Estimated by a model fitted to DFT

Task: estimate the ML-predicted r2SCAN result for In_Si–V_Si pair in orthorhombic NiSi.
Answer: migration energy 1.94 eV

Task: estimate the ML-predicted r2SCAN result for vacancy-mediated Hf diffusion in Ni (Fm-3m) (fcc, on Ni's site, paired with a vacancy of Ni).
Answer: rate-limiting migration barrier 1.37 eV

Q: What does estimated HSE06 give for the first-neighbour pair formed by F at a site normally held by O and the Ca-on-Sn substitution in tetragonal rutile SnO2 (remark: shallow levels aren't counted)?
A: The E(0/-1) − E_VBM is 0.91 eV.

Task: estimate the surrogate HSE06 result for one Li atom in place of a host Zn atom and Mo occupying one Zn site on neighbouring sites in wurtzite ZnO.
Answer: association energy for Li_Zn(-1) + Mo_Zn(+1) → Li_Zn–Mo_Zn(0) 0.56 eV

Task: estimate the ML-estimated HSE06 result for substitutional Mg on the Si site and Br at a site normally held by O side by side in α-quartz SiO2.
Answer: pair binding energy (Br_O(+1) + Mg_Si(+1) → Br_O–Mg_Si(+2)) 2.39 eV

Q: What does surrogate HSE06 give for Zn on Zr's site next to a vacancy of O in monoclinic ZrO2 (P21/c)?
A: The binding energy associated with Zn_Zr(-2) + v_O(0) → Zn_Zr–v_O(-2) is 0.89 eV.

Task: estimate the estimated HSE06 result for Ge on Si's site next to Pt on Si's site in diamond cubic Si (Fd-3m) (remark: shallow levels aren't counted).
Answer: transition level above valence band (0/-1) 0.93 eV

Q: What does ML-predicted r2SCAN give for the interstitial Fe atom [+2] in C (Fd-3m) (diamond-cubic)?
A: The kinetic barrier to long-range diffusion is 2.09 eV.

Q: What does estimated HSE06 give for interstitial tellurium diffusion in Al2O3 (R-3c) (corundum, charge +2)?
A: The kinetic barrier to long-range diffusion is 2.52 eV.

Task: estimate the ML-HSE06 result for a single Cu interstitial next to W on the Ti sublattice in rutile (TiO2).
Answer: pair binding energy (W_Ti(0) + Cu_i(0) → W_Ti–Cu_i(0)) 0.3 eV

Q: What does ML-predicted HSE06 give for a complex of aluminum replacing a germanium atom and carbon substituting for oxygen in argutite (GeO2) (remark: shallow levels aren't counted)?
A: The +5/+3 level relative to the VBM is 1.18 eV.

Task: estimate the ML-estimated HSE06 result for interstitial Fe next to interstitial O in crystalline InGaZnO4, with Ga and Zn ordered in rows.
Answer: binding energy (positive if they attract) (Fe_i(+1) + O_i(-2) → Fe_i–O_i(-1)) 1.43 eV

Q: What does ML-predicted HSE06 give for a nearest-neighbor pair of interstitial manganese and carbon substituting for oxygen in A-type La2O3?
A: The binding energy in the neutral charge state is 1.98 eV.

Task: estimate the ML-estimated HSE06 result for Hf occupying one Ga site paired with substitutional Mn on the Ga site at nearest-neighbour distance in α-GaN (remark: shallow levels aren't counted).
Answer: transition level above valence band (+1/0) 1.2 eV

Q: What does ML-HSE06 give for the 1NN complex of Cl on the Si sublattice with substitutional Te on the Si site in zinc-blende SiC?
A: The complex binding energy, Cl_Si(-1) + Te_Si(+2) + e⁻ → Cl_Si–Te_Si(0) is 1.61 eV.

Task: estimate the ML-predicted HSE06 result for substitutional Mg on the Zr site adjacent to the F interstitial in zircon, ZrSiO4 (remark: shallow levels aren't counted).
Answer: ε(-1/-2) − E_V 1.98 eV